Machine-learning estimates, not calculations

Task: estimate the ML-predicted r2SCAN+rVV10 result for rhombohedral BaTiO3(11-20) covered by loellingite FeAs2(101).
Answer: interface separation energy 0.91 J/m²

Task: estimate the ML-predicted r2SCAN+rVV10 result for cubic Ir(111) covered by hexagonal ScTe(10-10).
Answer: interface separation energy 2.11 J/m²